compound; symmetry; system; functional; remark; result
Ga(010) on Ti-ended Ti2SnC(0001) (211 MAX structure); -; -; ML-r2SCAN+rVV10; this method failed a lab check; reversible work per unit area to separate the interface into two free surfaces 3.69 J m-2
Cu7Zn5; P-1, #2; -; ML-r²SCAN; -; B0 139 GPa
C13H9Cl2N5O2S; P-1, #2; -; ML-r2SCAN+rVV10, quasi-harmonic to first order; -; average linear CTE at room temperature (r2SCAN) 21.3 10⁻⁶/K
langasite-type calcium gallogermanate; -; Ga hopping between interstitial positions, ion charge: 1, path: the easiest; ML-r2SCAN on a learned potential's paths; -; migration energy ΔEm 0.71 eV
amorphous Mo61Pb23Si9Hf7 oxide; -; -; ML-r2SCAN with HSE06's shift; "a learned potential made the glass; this method failed a lab check"; estimated Tauc gap energy ET 3.95 eV
TbSI; Pmmn, #59; -; ML-r2SCAN+rVV10; -; ΔHf -2.10 eV atom⁻¹
YGaO3/KNbO3 on KTa0.75Nb0.25O3(001); -; -; an ML model of a dielectric-dependent hybrid + spin-orbit coupling; this method failed a lab check; valence band step from KNbO3 to YGaO3 -0.23 eV
ScNi2/Si(100) contact, with Mo segregation; -; -; ML-r²SCAN; -; interfacial energy γ 0.03 J m-2
a-Si6Sb30Se64 (at.%); -; -; ML-HSE; a learned potential made the glass; estimated energy gap excluding band tails 1.93 eV
Al (aluminum); Fm-3m, #225; dilute Ga impurity; ML-r²SCAN; -; enthalpy of dissolution of the solute from its elemental form 0.30 eV
(-111) RbNa15Ga16Se24S8 surface; P1, #1; -; ML-r²SCAN; -; surface formation energy 0.40 J m-2
NaPb2Br5; Pna21, #33; -; ML-HSE; -; estimated band gap Eg 3.91 eV